Properties predicted by machine learning for known or invented materials.

With ML-r2SCAN, we obtain for the (021) surface plane of ScGa3N4 (space group Cm) an ionization energy of 5.23 eV.
With ML-r2SCAN+rVV10, we obtain for a Cu(111)/RhSi(001) (FeSi structure) stack (remark: this method failed a lab check) a work of separation of 2.93 J/m².
Calculations on the (01-14) surface plane of Tl4P2O7 (space group P-3m1) (from the bulk band edges) with ML-r2SCAN yield an ionization energy of 5.76 eV.
With ML-r2SCAN on a learned potential's paths, we obtain for As migration by the vacancy mechanism in As2S3 (space group Pbcn) (charge: 3, path: the easiest) a migration barrier of 0.77 eV.
With ML-r2SCAN+U, we obtain for Ba2InCrO5 (space group Imma) a predicted band gap of 1.79 eV.
Calculations on an aluminum atom occupying a zinc lattice site (Al_Zn) in ZnBO2 (space group I-42d) with ML-HSE06 (remark: further charges may be stable) yield a transition level above valence band (+1/0) of 2.71 eV.
Calculations on the rhombohedral LaAlO3(01-12)/tetragonal SnO(001) interface with ML-r2SCAN+rVV10 with HSE06 band edges yield a valence offset (film less substrate) of -2.54 eV.
With ML-r2SCAN+rVV10, we obtain for In8AsP7 (space group F-43m) a bulk modulus of 68 GPa.
Calculations on amorphous Ti19Si15Zn7Te59 with ML-r2SCAN (remark: a learned potential made the glass) yield a static dielectric constant of 16.4.
With ML-r2SCAN, we obtain for the crystalline V3Ru/amorphous ZrO2 interface (remark: a learned potential made the glass) a unrelaxed work of separation of 3.56 J/m².
Calculations on the (001) surface plane of FeMo (space group P4/nmm) with ML-r2SCAN yield a work function of 3.93 eV.
With an ML model of the study of a defect (r2SCAN, against HSE06's band edges), we obtain for the scandium interstitial (Sc_i) in CaSiO3 (space group P21/c) (remark: further charges may be stable) a defect's formation energy in mid-gap, under the growth that favours it of 0.91 eV.